formula	theory	interface energy E_int [J m⁻²]
Ca5Sb3–GaN(000-1) interface	ML-DFT (r2SCAN)	1.18
ScZn12 on GaN(10-10)	ML-DFT (r2SCAN)	1.02
NbB2–diamond(110) interface	ML-DFT (r2SCAN)	4.19
VSn2–6H-SiC(0001) interface	ML-DFT (r2SCAN)	1.60
LaH2 on AlGaN2(000-1)	ML-DFT (r2SCAN)	0.50
FeGe–ZnTe(001) interface	ML-DFT (r2SCAN)	1.58
NbSi2 on diamond(001)	ML-DFT (r2SCAN)	4.42
RuGa–Ga2AsSb(001) interface	ML-DFT (r2SCAN)	0.72